# Neural-network predictions for real and hypothetical materials (not simulated directly)

Calculations on In0.625Ga0.375As/In0.5Al0.375Ga0.125As on AlP0.6875Sb0.3125(001) with ML-HSE06+SOC (remark: this method failed a lab check) yield a valence-band offset (In₀.₆₂₅Ga₀.₃₇₅As minus In₀.₅Al₀.₃₇₅Ga₀.₁₂₅As) of 0.25 eV.